Task: estimate the ML-HSE06 on a learned potential's paths result for migration of the potassium interstitial in K₃Ta₂S₁₁ (space group C2/c, No. 15) (ion charge: 2, path: the easiest).
Answer: migration barrier 0.39 eV

Q: What does ML-r²SCAN give for BaZn₃O₄ (space group P6₃22, No. 182)?
A: The bulk modulus is 111 GPa.

Task: estimate the ML-r²SCAN result for CaMoCoAgZnSi (space group P4/nmm, No. 129).
Answer: predicted band gap 0.00 eV

Task: estimate the ML-r²SCAN result for Ca₂Pd₂Sr₁₅ (space group R-3m, No. 166).
Answer: plasma frequency 1.98 eV